Take the ML-estimated Debye temperature θ_D of Co2S3 to be 410 K.
Datasheet — LaBSSeO
ML-estimated Debye temperature ........ 200 kelvin